Surrogate-model predictions

formula, method, remark, work of separation [J/m²]
Al3Sc (111)/YTaO4 (010), ML-estimated r²SCAN+rVV10, this method failed a lab check: a work of adhesion's change between two substrates, 0.97
orthorhombic BiGaO3 (001) on orthorhombic Ta3N5 (110), ML-estimated r²SCAN+rVV10, -, 1.53
hexagonal Ti (0001) on monoclinic LiTa3O8 (110), ML-estimated r²SCAN+rVV10, this method failed a lab check: work of separation, 2.8
cubic Na2O (111) on InSe (0001) [P63/mmc], ML-estimated r²SCAN+rVV10, -, 0.33
rhombohedral Bi (0001) on orthorhombic Na2PtO2 (001), ML-estimated r²SCAN+rVV10, this method failed a lab check: work of separation, 0.35
hexagonal Os (0001) on rhombohedral ZnGeO3 (0001), ML-estimated r²SCAN+rVV10, this method failed a lab check: work of separation, 1.23
P63/mmc PdTe(10-10) on P63/mmc Zr2InN(0001), ML-estimated r²SCAN+rVV10, -, 3.29
P4/mmm TaRu(111) on Fm-3m NiSi2(110), ML-estimated r²SCAN+rVV10, -, 4
orthorhombic NiGe (101) on rhombohedral NaHoS2 (0001), ML-estimated r²SCAN+rVV10, this method failed a lab check: work of separation, 0.48
cubic BaNbO3 (100) on tetragonal Ca4As2O (001), ML-estimated r²SCAN+rVV10, this method failed a lab check: work of separation, 1.11
cubic Cu (110) on hexagonal BaAg5 (11-21), ML-estimated r²SCAN+rVV10, -, 2.18
P-3m1 TiSe2(0001) on Fdd2 Sr3P4(100), ML-estimated r²SCAN+rVV10, this method failed a lab check: work of separation, 0.81